Surrogate-model predictions

Within ML-HSE06, a nearest-neighbor pair of a Mg atom occupying an Al site and As in place of one N atom in 2H-AlN is found to have a complex binding energy with E_F at the valence band's top of 2.75 eV.
Interstitial nickel beside boron substituting for gallium in wurtzite GaN in P63mc was studied in surrogate HSE06, where its binding energy evaluated at mid-gap equals 0.81 eV.
Within estimated HSE06, a N_i interstitial beside an extra, interstitial potassium atom in monoclinic HfO2 is found to have a binding energy (Fermi level at the host's own trapped hole's level) of -0.22 eV.
Within ML-r2SCAN, As atom at an interstitial site, q = +3 in SiC in F-43m (3C) is found to have a migration energy of 3.45 eV.
Within ML-r2SCAN, interstitial W atoms in charge state +2 in GaP in F-43m (zinc-blende) is found to have a migration enthalpy of 1.31 eV.
In on Ga's site next to interstitial vanadium (V, which isn't a vacancy) in beta-Ga2O3 in C2/m was studied in surrogate HSE06 (remark: shallow levels aren't counted), where its transition level ε(+/0) measured from the VBM equals 3.9 eV.
Interstitial Co diffusion in LaAlO3 in R-3c (rhombohedral, charge +3) was studied in ML-predicted r2SCAN, where its migration barrier equals 2.65 eV.
F on C's site next to N on C's site in diamond was studied in ML-predicted HSE06 (remark: shallow levels aren't counted), where its +2/+1 level, VBM-referenced equals 1 eV.
Ni_Zr–V_Zr pair with charge +2 in tetragonal ZrO2 was studied in estimated HSE06, where its kinetic barrier to long-range diffusion equals 3.45 eV.
The first-neighbour pair formed by the Ti-on-Zr substitution and the Al-on-Hf substitution in HfZrO4 in Pc (an ordered alloy) was studied in estimated HSE06 (remark: shallow levels aren't counted), where its thermodynamic charge transition level (-2/-3) from the valence band equals 5.26 eV.
Within ML-HSE06, Fe at a site normally held by Al paired with one Sc atom in place of a host Al atom at nearest-neighbour distance in α-Al2O3 is found to have a binding energy (positive if they attract) (Fe_Al(+2) + Sc_Al(0) → Fe_Al–Sc_Al(+2)) of 0.15 eV.
Within ML-estimated HSE06, a single Te atom replacing Si with one Cr atom in an interstitial position as its nearest neighbour in Si-I is found to have a binding energy (positive if they attract) (Te_Si(+1) + Cr_i(+1) → Te_Si–Cr_i(+2)) of 0.17 eV.